| formula | symmetry | method | electrical resistivity at 300 K [μΩ-cm] |
|---|---|---|---|
| CaAu4Po2 | No. 139 | ML-r²SCAN | 43.5 |
| Mg2Al7Ag8 | No. 63 | ML-GGA-PBEsol | 13.1 |
| ZnCoNiSb6 | No. 162 | ML-PBEsol+SOC | 35.0 |
| In4As3Se | No. 121 | ML-r²SCAN | 49 |
| Sc4Mo5C9 | No. 12 | ML-r²SCAN | 134 |
| Ni5GaSe2 | I4/mmm | ML-r²SCAN | 42.8 |
| MgCu2-type SrPt2 | - | ML-PBEsol+SOC | 30.5 |
| La3Au2Zn3 | Cmcm | ML-r²SCAN | 129 |
| Ca3Ag7Zn2 | No. 166 | ML-PBEsol+SOC | 15.8 |
| Hf3Sc4Si2 | No. 189 | ML-r²SCAN | 111 |
| Ti2VB6 | No. 191 | ML-GGA-PBEsol | 7.8 |
| Nb3Ge2 | No. 127 | ML-r²SCAN | 63 |
| TiMn6Al6 | No. 216 | ML-r²SCAN | 91 |
| Ge5SnTe5 | No. 12 | ML-r²SCAN | 61 |
| Tm3Lu3Co2 | No. 62 | ML-r²SCAN | 147 |
| Ca3Ni6GaB2 | No. 166 | ML-r²SCAN | 23.7 |
| Na5Cr2Ge2Te7 | No. 160 | ML-r²SCAN | 131 |
| Hf2ScGaTe2 | No. 115 | ML-r²SCAN | 34.1 |
| TaVN | No. 129 | ML-r²SCAN | 16.1 |
| yttrium monocarbide | No. 59 | ML-r²SCAN | 82 |
| vanadium nitride | No. 225 | ML-GGA-PBEsol | 29.3 |
| K6La6CuAu2 | No. 71 | ML-r²SCAN | 88 |
| Nb4NiSi | P4/mcc | ML-r²SCAN | 95 |
| ordered Ba0.5Sr0.5RaPt | No. 216 | ML-r²SCAN | 34.3 |
| Ti4FeB4N | No. 194 | ML-r²SCAN | 55 |
| Mg3Ag2Ga9 | No. 71 | ML-r²SCAN | 19.2 |
| ZrPt2Au | No. 119 | ML-GGA-PBEsol | 10.0 |
| Y3CuSi7Ni5 | P63/mmc | ML-r²SCAN | 17.9 |
| AgSi6 | No. 63 | ML-r²SCAN | 35.9 |
| RuBi2 | P-1 | ML-r²SCAN | 112 |
| HfZr2C3 | No. 164 | ML-PBEsol+SOC | 15.1 |
| Sc2NbSnN | No. 63 | ML-r²SCAN | 41.9 |